Estimates only: a machine-learned model predicted what each named method would give, and no value below is a calculation or measurement. Some random noise has been added.

Using estimated HSE06, we find that the neutral-state binding energy for an extra vanadium atom on the monolayer immediately neighbouring substitutional Si on the Te site in monolayer MoTe2 is about 1.4 eV.
Applied to a pair of adjacent defects in SnO (P4/nmm) comprising one Mn atom in an interstitial position and Br on the O sublattice (remark: all defects neutral), estimated HSE06 gives the binding energy as -0.1 eV.
For a system consisting of interstitial Pt with a single C interstitial as its nearest neighbour in bulk 2H-MoS2, the estimated HSE06 neutral complex binding energy is about 1.8 eV.
Density functional theory with estimated HSE06 puts the pair binding energy (neutral charge states, negative if unbound) for a complex of substitutional W on the Al site and Mo substituting for Al at nearest-neighbour separation in AlAs at about 0.4 eV.
The value we adopt for the estimated HSE06 pair binding energy (neutral charge states, negative if unbound) of Ba substituting for La paired with substitutional Ni on the Al site at nearest-neighbour distance in rhombohedral LaAlO3 is about 0.4 eV.
Evaluating the binding energy (neutral pair relative to its separate neutral parts, positive if bound) for the Sb_Zn substitutional defect paired with Ba occupying one Zn site at nearest-neighbour distance in zinc-blende ZnSe with estimated HSE06 gives about 0.9 eV.
As for the nearest-neighbour configuration of an interstitial Cu atom and substitutional Nb on the Hf site in polar orthorhombic HfO2, the pair stabilization energy (energy saved by combining two neutral defects into a neutral complex) with estimated HSE06 comes out at 0.7 eV.
As for Mn on the Zn sublattice in the first coordination shell of one B atom in an interstitial position in ZnSe (F-43m), the binding energy (separated minus paired, all defects neutral) with estimated HSE06 comes out at about 1.68 eV.
Using estimated HSE06, we find that the neutral complex binding energy for an interstitial Nb atom immediately neighbouring the Si_O substitutional defect in Ga2O3 is 2.0 eV.
The neutral complex binding energy for H on the O sublattice adjacent to one Ca atom in place of a host Al atom in Al2O3 (R-3c), according to estimated HSE06, is 1.7 eV.
For the 1NN complex of an interstitial Cu atom with Sb on the C sublattice in SiC (P63mc), the association energy (energy released on pairing, with all species neutral) expected from estimated HSE06 is about -0.2 eV.
[estimated HSE06] The pair binding energy for C on the P sublattice next to substitutional Ba on the Ga site in GaP (F-43m) (remark: all defects neutral) is 0.65 eV.
With exchange and correlation described by estimated HSE06, the neutral-pair binding energy for a complex of a single Pd interstitial and the F_i defect at nearest-neighbour separation in wurtzite GaN is about 2.9 eV.
When the first-neighbour pair formed by one Nb atom in an interstitial position and Li substituting for Zn in crystalline InGaZnO4, with Ga and Zn ordered in rows is treated with estimated HSE06, the binding energy (cost of moving the two defects far apart, all species neutral) is about 4.9 eV.
For a single Ni atom replacing Mo in the first coordination shell of an extra Co atom on the monolayer in monolayer MoS2, the pair binding energy (neutral charge states, negative if unbound) expected from estimated HSE06 is about 3.0 eV.
Estimated neutral-pair binding energy (positive when the pair is more stable than its separate neutral parts) for the nearest-neighbour pair of Nb on the Zn sublattice and a single Ga vacancy in crystalline InGaZnO4, with Ga and Zn ordered in rows (estimated HSE06): 5.72 eV.
